Values estimated by a neural network for materials that may not exist (not simulated directly)

According to ML-r2SCAN+rVV10, C14H15NO6 (P-1) has an electron effective mass m* of 8.1 m0.
According to ML-r2SCAN+rVV10, As2 Ga2 O1 Rb2 (C2/m) has an electron effective mass m* of 0.271 m0.
According to ML-r2SCAN, Rb3SnF7 (rubidium tin fluoride) (I222) has an electron effective mass m* of 0.70 m0.
At the ML-r2SCAN+U level, Mg2CoTa2O8 (magnesium cobalt tantalum oxide) (C2/c) shows an electron effective mass m* of 7.5 m0.
At the ML-r2SCAN+U level, BaMnWO6 (P312) shows an electron effective mass m* of 3.6 m0.
At the ML-r2SCAN level, CsHfON (Pca21) shows an electron effective mass m* of 0.59 m0.
According to ML-r2SCAN+rVV10, CaIn2Se4 (calcium indium selenide) (I422) has an electron effective mass m* of 0.30 m0.
At the ML-r2SCAN level, N8 Ra1 Si6 (P21) shows an electron effective mass m* of 1.05 m0.
At the ML-r2SCAN level, Ba4Nb2O9 (barium niobium oxide) (P-62m) shows an electron effective mass m* of 1.82 m0.
According to ML-r2SCAN+rVV10, In2 Mg1 Se2 Te2 (Pbca) has an electron effective mass m* of 0.233 m0.
According to ML-HSE06 with spin-orbit coupling where it matters, over all directions, MgCd4O5 (I-4) has an electron effective mass m* of 0.196 m0.
According to ML-r2SCAN+U, Ca3 Cd1 Mn2 Nb4 O16 (C2/c) has an electron effective mass m* of 5.7 m0.
At the ML-r2SCAN+rVV10 level, CsPbHgCl5 (cesium lead mercury chloride) (C2/c) shows an electron effective mass m* of 0.80 m0.
According to ML-r2SCAN, As2 O8 Pb1 Sn1 (C2/m) has an electron effective mass m* of 0.52 m0.
According to ML-r2SCAN+rVV10, Fe(BrO4)2·6H2O (P-3m1) has an electron effective mass m* of 0.76 m0.
At the ML-r2SCAN level, Rb6CdCl8 (rubidium cadmium chloride) (Fm-3m) shows an electron effective mass m* of 0.57 m0.